* CaTe3O8 (C2/c, monoclinic), neutral V_{O} center, μ_O at the O-rich limit: ML-r2SCAN defect formation energy 2.09 eV
* SrNb2C4 (Pbcm, orthorhombic), neutral V_{C} center, μ_C at the C-rich limit: ML-r2SCAN defect formation energy 0.88 eV
* CaSc2O4 (Pnma), neutral Sc vacancy, Sc-rich: ML-r2SCAN defect formation energy 13.50 eV
* CeAuAl3 (I4mm, tetragonal), neutral V_{Ce} center, μ_Ce at the Ce-rich limit: ML-r2SCAN defect formation energy 3.93 eV
* Pt2IrO6 (Pmn2_1, orthorhombic), neutral V_{O} center, μ_O at the O-rich limit: ML-r2SCAN defect formation energy 2.66 eV
* Ag2CdSiTe3Se (Cm, monoclinic), neutral V_{Ag} center, μ_Ag at the Ag-rich limit: ML-r²SCAN+rVV10 defect formation energy 0.14 eV
* Ca4MnTiO8 (P21/c), neutral Ca vacancy, Ca-rich: ML-r²SCAN+U defect formation energy 9.20 eV
* Ag2CuSnSe4 (I-42m), neutral Ag vacancy, Ag-rich: ML-r²SCAN+rVV10 defect formation energy 0.77 eV
* BaAl2Si2 (P-3m1, trigonal), neutral V_{Ba} center, μ_Ba at the Ba-rich limit: ML-r2SCAN defect formation energy 3.45 eV
* Ti3Te2 (Cmcm, orthorhombic), neutral V_{Ti} center, μ_Ti at the Ti-rich limit: ML-r2SCAN defect formation energy 1.07 eV
* Ba3ZrS5 (I4/mcm), neutral Zr vacancy, Zr-rich: ML-r²SCAN+rVV10 defect formation energy 7.15 eV
* Hf4Ta2Fe11Si3Ni6 (Fd-3m, cubic), neutral V_{Fe} center, μ_Fe at the Fe-rich limit: ML-r2SCAN defect formation energy 1.16 eV